Output of a DFT surrogate for possibly hypothetical materials (not calculations):

Task: estimate the ML-r2SCAN+rVV10 with HSE06 band edges result for the LaPO$_{4}$(001)–Au(111) interface.
Answer: n-SBH 4.02 eV

Q: What does ML-r2SCAN+rVV10 with HSE06 band edges give for V(110) on MgWO4(−111) (wolframite structure)?
A: The n-SBH is 0.72 eV.

Q: What does ML-r2SCAN+rVV10 with HSE06 band edges give for the LiF(001)–W(110) interface?
A: The n-SBH is 5.97 eV.

Task: estimate the ML-r2SCAN+rVV10 with HSE06 band edges result for Ba(110) on GeO2(110) (rutile structure).
Answer: n-SBH 0.11 eV

Q: What does ML-r2SCAN+rVV10 with HSE06 band edges give for TiAl(101) on AlN(10−10) (wurtzite structure)?
A: The n-SBH is 2.65 eV.

Task: estimate the ML-r2SCAN+rVV10 with HSE06 band edges result for the BaO(110)–Os(0001) interface.
Answer: n-SBH 0.90 eV

Task: estimate the ML-r2SCAN+rVV10 with HSE06 band edges result for the BaF$_{2}$(111)–In(101) interface.
Answer: n-SBH 3.01 eV

Q: What does ML-r2SCAN+rVV10 with HSE06 band edges give for the α-cristobalite-structured SiO$_{2}$(001)–RuAl(110) interface?
A: The n-SBH is 3.33 eV.

Q: What does ML-r2SCAN+rVV10 with HSE06 band edges give for the TiO2-terminated SrTiO$_{3}$(001)–In(101) interface?
A: The n-SBH is 0.10 eV.

Q: What does ML-r2SCAN+rVV10 with HSE06 band edges give for the KMgF$_{3}$(110)–Ag(111) interface?
A: The n-SBH is 3.50 eV.

Q: What does ML-r2SCAN+rVV10 with HSE06 band edges give for the GaN(10$\bar{1}$0)–Pd(001) interface?
A: The n-SBH is 1.79 eV.

Q: What does ML-r2SCAN+rVV10 with HSE06 band edges give for Bi(0001) on CaF2(111) (fluorite structure)?
A: The n-SBH is 3.98 eV.

Task: estimate the ML-r2SCAN+rVV10 with HSE06 band edges result for CoAl(110) on LaScO3(010) (orthorhombic perovskite structure).
Answer: n-SBH 2.92 eV

Q: What does ML-r2SCAN+rVV10 with HSE06 band edges give for the BiOCl(001)–CuPd(110) interface?
A: The n-SBH is 0.02 eV.

Task: estimate the ML-r2SCAN+rVV10 with HSE06 band edges result for the Pb-terminated PbTiO$_{3}$(100)–In(101) interface.
Answer: n-SBH 1.08 eV

Task: estimate the ML-r2SCAN+rVV10 with HSE06 band edges result for the BaWO$_{4}$(001)–Mo(110) interface.
Answer: n-SBH 1.66 eV

Q: What does ML-r2SCAN+rVV10 with HSE06 band edges give for Sn(100) on LiGaO2(100) (β-NaFeO2 structure)?
A: The n-SBH is 1.62 eV.

Task: estimate the ML-r2SCAN+rVV10 with HSE06 band edges result for the baddeleyite-structured ZrO$_{2}$(111)–Li(110) interface.
Answer: n-SBH 0.54 eV

Q: What does ML-r2SCAN+rVV10 with HSE06 band edges give for the KBr(001)–AgMg(110) interface?
A: The n-SBH is 1.99 eV.

Q: What does ML-r2SCAN+rVV10 with HSE06 band edges give for the La-terminated La$_{2}$SiO$_{5}$(010)–CoAl(110) interface?
A: The n-SBH is 2.35 eV.

Task: estimate the ML-r2SCAN+rVV10 with HSE06 band edges result for the quartz-structured GeO$_{2}$(0001)–Cu$_{3}$Au(111) interface.
Answer: n-SBH 0.52 eV

Q: What does ML-r2SCAN+rVV10 with HSE06 band edges give for Al(001) on Hf-ended SrHfO3(101) (orthorhombic perovskite structure)?
A: The n-SBH is 1.86 eV.

Q: What does ML-r2SCAN+rVV10 with HSE06 band edges give for Os(0001) on SrF2(111) (fluorite structure)?
A: The n-SBH is 3.80 eV.

Q: What does ML-r2SCAN+rVV10 with HSE06 band edges give for the KBr(110)–Au(111) interface?
A: The n-SBH is 3.06 eV.